Approximate values: calculated results with some random noise added.

The ΔE_seg per defect that approximate r²SCAN (Ansatz, relaxing) assigns to a Σ27(115) copper grain boundary with silicon occupying interstice 1 is 0.26 eV.
With approximate HSE06 (Ansatz, unrelaxed), the segregation energy with respect to a bulk site for wide sample 9 of the contact of amorphous Ti0.50(Si,Ge)0.50 on Si0.5Ge0.5 with Ge replaced by C at plane 2, site 5 (3 Ge and 1 Si neighbours) is 0.08 eV.
The approximate r²SCAN+rVV10 unrelaxed W_sep for monolayer PdSe2 in contact with Ti(10-10) (remark: the sheet didn't stay whole) is 6.66 J/m^2.
Our approximate r²SCAN with HSE06 band edges estimate of the EF − Ev at the interface for HfB2 on Si(111) (remark: this method failed its lab check) is 0.86 eV.
Checked the approximate HSE06 binding energy (isolated defects minus complex) for EF = Ev + Eg/2 for a Sc–Sc defect pair (ScAl–ScAl) in w-AlN and got about 0.0 eV.
In approximate HSE06, the interfacial segregation energy relative to bulk Si0.5Ge0.5 associated with H_i at the Si0.5Ge0.5/Si(111) heterointerface (1.95×10¹⁴/cm²) (remark: the alloy is an ordered stand-in) is about -0.06 eV.
